- monoclinic YTaO4 (001)/cubic BeSe (110) heterointerface: ML-r2SCAN+rVV10 with HSE06 band edges CBO (YTaO4 − BeSe) -1.0 eV
- trigonal SnSe2 (0001)/cubic SrTe (100) heterointerface: ML-r2SCAN+rVV10 with HSE06 band edges CBO (SnSe2 − SrTe) -2.1 eV
- triclinic Bi4O7 (010)/zircon-type TaBO4 (100) heterointerface: ML-r2SCAN+rVV10 with HSE06 band edges CBO (Bi4O7 − TaBO4) -1.3 eV
- Fm-3m HfO2(111) on Pnma SrV2O6(100): ML-r2SCAN+rVV10 with HSE06 band edges CBO (HfO2 − SrV2O6) 3.8 eV
- cubic BaS (100)/palmierite-type Ba3P2O8 (0001) heterointerface: ML-r2SCAN+rVV10 with HSE06 band edges CBO (BaS − Ba3P2O8) -2.2 eV
- cubic TbNiSb (110)/tetragonal PbTiO3 (100) heterointerface: ML-r2SCAN+rVV10 with HSE06 band edges (remark: 4f levels left out) CBO (TbNiSb − PbTiO3) 0.1 eV
- rhombohedral B6P (10-11)/inverse perovskite K3AuO (110) heterointerface: ML-r2SCAN+rVV10 with HSE06 band edges CBO (B6P − K3AuO) 0.5 eV
- P42/nmc Zn3P2(100) on P21/m TiS3(001), fit 2: ML-r2SCAN+rVV10 with HSE06 band edges CBO (Zn3P2 − TiS3) 0.6 eV
- P-3m1 PtS2(0001) on Pna21 ZnGeN2(120): ML-r2SCAN+rVV10 with HSE06 band edges CBO (PtS2 − ZnGeN2) -1.4 eV
- I-42d ZnCN2(110) on R-3m B6O(10-11): ML-r2SCAN+rVV10 with HSE06 band edges CBO (ZnCN2 − B6O) 1.0 eV
- monoclinic Pb2O3 (100)/cubic SiGe (110) heterointerface: ML-r2SCAN+rVV10 with HSE06 band edges CBO (Pb2O3 − SiGe) -0.3 eV
- cubic KCl (100)/orthorhombic SrV2O6 (100) heterointerface: ML-r2SCAN+rVV10 with HSE06 band edges CBO (KCl − SrV2O6) 4.6 eV
- tetragonal ZnP2 (001)/cubic BeS (110) heterointerface: ML-r2SCAN+rVV10 with HSE06 band edges CBO (ZnP2 − BeS) -0.4 eV
- F-43m ZnTe(111)B on R-3c IrF3(10-14): ML-r2SCAN+rVV10 with HSE06 band edges CBO (ZnTe − IrF3) -0.8 eV
- cubic BaF2 (111)/trigonal SrMg2Sb2 (0001) heterointerface: ML-r2SCAN+rVV10 with HSE06 band edges CBO (BaF2 − SrMg2Sb2) 1.2 eV
- chalcopyrite MgGeAs2 (001)/hexagonal MoSe2 (0001) heterointerface: ML-r2SCAN+rVV10 with HSE06 band edges CBO (MgGeAs2 − MoSe2) 0.3 eV
- cubic NaCl (100)/orthorhombic SrCaGe (100) heterointerface: ML-r2SCAN+rVV10 with HSE06 band edges CBO (NaCl − SrCaGe) 0.4 eV
- tetragonal Bi2O2Te (101)/NaAlO2 (10-14) [R-3m] heterointerface: ML-r2SCAN+rVV10 with HSE06 band edges CBO (Bi2O2Te − NaAlO2) -4.2 eV
- hexagonal ZnO (11-20)/trigonal CaZn2As2 (0001) heterointerface: ML-r2SCAN+rVV10 with HSE06 band edges CBO (ZnO − CaZn2As2) -0.9 eV
- P-4m2 InGaP2(100) [zincblende (110)] on Fm-3m PbSe(110): ML-r2SCAN+rVV10 with HSE06 band edges CBO (InGaP2 − PbSe) 1.3 eV
- cubic SrCl2 (110)/orthorhombic SrCO3 (101) heterointerface: ML-r2SCAN+rVV10 with HSE06 band edges CBO (SrCl2 − SrCO3) 0.3 eV
- cubic SrSe (100)/trigonal SrZn2As2 (10-11) heterointerface: ML-r2SCAN+rVV10 with HSE06 band edges CBO (SrSe − SrZn2As2) 0.2 eV
- orthorhombic Sr2SnS4 (010)/tetragonal Ba3In2O6 (001) heterointerface: ML-r2SCAN+rVV10 with HSE06 band edges CBO (Sr2SnS4 − Ba3In2O6) 1.8 eV
- rhombohedral Al2O3 (0001)/tetragonal PbTiO3 (100) heterointerface: ML-r2SCAN+rVV10 with HSE06 band edges CBO (Al2O3 − PbTiO3) 4.0 eV
- Cmcm DyCl3(010) on F-43m BeTe(110), fit 2: ML-r2SCAN+rVV10 with HSE06 band edges (remark: 4f levels left out) CBO (DyCl3 − BeTe) -0.7 eV
- hexagonal CaP (10-10)/cubic MgSe2 (110) heterointerface: ML-r2SCAN+rVV10 with HSE06 band edges CBO (CaP − MgSe2) -0.5 eV
- 3R-CuCrO2 (1-102)/tetragonal ThOS (001) heterointerface: ML-r2SCAN+rVV10 with HSE06 band edges CBO (CuCrO2 − ThOS) 2.1 eV
- rhombohedral NaYS2 (0001)/tetragonal CuGaS2 (103) heterointerface: ML-r2SCAN+rVV10 with HSE06 band edges CBO (NaYS2 − CuGaS2) 2.3 eV
- SnSe (010) [Cmcm]/tetragonal Sr3Ti2O7 (001) heterointerface: ML-r2SCAN+rVV10 with HSE06 band edges CBO (SnSe − Sr3Ti2O7) -1.1 eV
- C2/c Y2GeO5(10-1) on Fm-3m PbSe(100): ML-r2SCAN+rVV10 with HSE06 band edges CBO (Y2GeO5 − PbSe) 2.1 eV
- trigonal MgCl2 (0001)/cubic Rb2PtCl6 (111) heterointerface: ML-r2SCAN+rVV10 with HSE06 band edges CBO (MgCl2 − Rb2PtCl6) 2.5 eV
- hexagonal MoSe2 (0001)/hexagonal K3As (0001) heterointerface: ML-r2SCAN+rVV10 with HSE06 band edges CBO (MoSe2 − K3As) 0.0 eV